# Neural-network predictions (not simulated directly)

Tl2Cu2US4 in C2/m, monoclinic, Tl-on-Cu antisite defect by ML-DFT-HSE06 (remark: further charges may be stable) -> (+/0) defect level above the top of the valence band 0.73 eV
CaYAlGeO6 in Ibca, orthorhombic, Al-on-Ca antisite defect by ML-DFT-HSE06 (remark: further charges may be stable) -> (+/0) defect level above the top of the valence band 4.74 eV
CdSnSbP in I2_12_12_1, orthorhombic, Sb vacancy defect by ML-DFT-HSE06 (remark: further charges may be stable) -> (+/0) defect level above the top of the valence band 0.22 eV
Ca3TeS6 in R-3, rhombohedral, S vacancy defect by ML-DFT-HSE06 (remark: further charges may be stable) -> (+/0) defect level above the top of the valence band 0.98 eV